amorphous Si$_{28.3}$Ca$_{9.9}$O$_{52.5}$N$_{9.3}$ by ML-r2SCAN+rVV10 (remark: a learned potential made the glass) -> elastic modulus (E) 83 GPa
tetragonal SnO(001)/orthorhombic MgB$_7$(011) heterojunction by ML-r2SCAN+rVV10 with HSE06 band edges -> valence band offset ΔE$_v$ (positive if lower in MgB$_7$) 0.69 eV